Machine-learning estimates, not calculations

{"formula": "monoclinic ZrO2", "sg": "P21/c, No. 14", "case": "Na_i diffusion, q=+1", "xc": "estimated hybrid DFT (HSE06)", "migration barrier [eV]": 2.32}
{"formula": "SiC", "sg": "P63mc", "case": "vanadium migration by the interstitial mechanism, 4H, charge +2", "xc": "ML-predicted DFT (r2SCAN)", "migration barrier [eV]": 3.09}
{"formula": "Y2O3", "sg": "Ia-3", "case": "Li migration by the vacancy mechanism, bixbyite, on Y's site, paired with a vacancy of Y, charge -5", "xc": "estimated DFT (r2SCAN)", "migration barrier [eV]": 1.99}
{"formula": "polar orthorhombic HfO2", "sg": "Pca21, No. 29", "case": "Fe_i diffusion, q=+2", "xc": "ML-predicted DFT (r2SCAN)", "migration barrier [eV]": 2.73}
{"formula": "rutile SnO2", "sg": "P42/mnm, No. 136", "case": "vacancy-assisted diffusion of substitutional S on O sites, q=0", "xc": "estimated DFT (r2SCAN)", "migration barrier [eV]": 3.04}
{"formula": "zinc-blende AlAs", "sg": "F-43m, No. 216", "case": "O_i diffusion, q=0", "xc": "ML-DFT (r2SCAN)", "migration barrier [eV]": 2.06}
{"formula": "rock-salt MgO", "sg": "Fm-3m, No. 225", "case": "Pd_i diffusion, q=+1", "xc": "surrogate hybrid DFT (HSE06)", "migration barrier [eV]": 0.47}
{"formula": "zinc-blende GaP", "sg": "F-43m, No. 216", "case": "Ru_i diffusion, q=+3", "xc": "surrogate DFT (r2SCAN)", "migration barrier [eV]": 1.31}
{"formula": "cuprite Cu2O", "sg": "Pn-3m, No. 224", "case": "Hf_i diffusion, q=+3", "xc": "ML-estimated DFT (r2SCAN)", "migration barrier [eV]": 0.83}
{"formula": "rutile GeO2", "sg": "P42/mnm, No. 136", "case": "vacancy-assisted diffusion of substitutional Fe on Ge sites, q=0", "xc": "estimated DFT (r2SCAN)", "migration barrier [eV]": 3.19}
{"formula": "zinc-blende ZnS", "sg": "F-43m, No. 216", "case": "Sb_i diffusion, q=+1", "xc": "ML-estimated DFT (r2SCAN)", "migration barrier [eV]": 0.72}
{"formula": "CoSi2", "sg": "Fm-3m", "case": "Na migration by the vacancy mechanism, fluorite-type, on Si's site, paired with a vacancy of Si", "xc": "surrogate DFT (r2SCAN)", "migration barrier [eV]": 2.21}
{"formula": "orthorhombic Si2N2O", "sg": "Cmc21, No. 36", "case": "Ru_i diffusion, q=+1", "xc": "ML-hybrid DFT (HSE06)", "migration barrier [eV]": 0.65}
{"formula": "ZnTe", "sg": "F-43m", "case": "Lu migration by the interstitial mechanism, zinc-blende, charge +1", "xc": "estimated DFT (r2SCAN)", "migration barrier [eV]": 1.17}
{"formula": "ordered zinc-blende Si0.5Ge0.5", "sg": "F-43m, No. 216", "case": "Cr_i diffusion, q=0", "xc": "surrogate hybrid DFT (HSE06)", "migration barrier [eV]": 0.8}
{"formula": "Ga2O3", "sg": "C2/m", "case": "As migration by the interstitial mechanism, β-phase, charge -1", "xc": "estimated hybrid DFT (HSE06)", "migration barrier [eV]": 0.65}